Estimates for ideal, clean interfaces

cubic Ag(100)/tetragonal FePt(001) interface; ML-predicted r2SCAN+rVV10; work of separation: 2.69 J m⁻²
Pnma TiSi(001) on P63/mmc GaS(0001); ML-predicted r2SCAN+rVV10 (remark: this method failed a lab check: work of separation); work of separation: 0.76 J m⁻²
Fm-3m Ac(110) on I-42d ZnGeAs2(101); ML-predicted r2SCAN+rVV10 (remark: this method failed a lab check: work of separation); work of separation: 2.06 J m⁻²
Fm-3m TbTe(100) on Fm-3m Co(100); ML-predicted r2SCAN+rVV10; work of separation: 2.13 J m⁻²
tetragonal Mo<sub>2</sub>B(001)/monoclinic Gd<sub>3</sub>BiO<sub>3</sub>(100) interface; ML-predicted r2SCAN+rVV10 (remark: this method failed a lab check: work of separation); work of separation: 2.74 J m⁻²
cubic ZrRh<sub>3</sub>(110)/hexagonal Zr(10-11) interface; ML-predicted r2SCAN+rVV10; work of separation: 5.32 J m⁻²
tetragonal MnPd(001)/trigonal Ta<sub>2</sub>C(01-11) interface; ML-predicted r2SCAN+rVV10; work of separation: 4.25 J m⁻²
I4/mmm Sr2TiO4(001) on P4/nmm NdSF(001); ML-predicted r2SCAN+rVV10; work of separation: 0.93 J m⁻²
I4/mcm W2B(101) on Fm-3m K2Pt(110); ML-predicted r2SCAN+rVV10 (remark: this method failed a lab check: work of separation); work of separation: 1.91 J m⁻²
tetragonal IrO<sub>2</sub>(110)/tetragonal MoO<sub>2</sub>(001) interface; ML-predicted r2SCAN+rVV10; work of separation: 1.88 J m⁻²
Pm-3m AuZn(110) on P42/nmc HfO2(100); ML-predicted r2SCAN+rVV10 (remark: this method failed a lab check: work of separation); work of separation: 1.16 J m⁻²
cubic ScAuSn(100)/tetragonal SnO<sub>2</sub>(110) interface; ML-predicted r2SCAN+rVV10; work of separation: 1.87 J m⁻²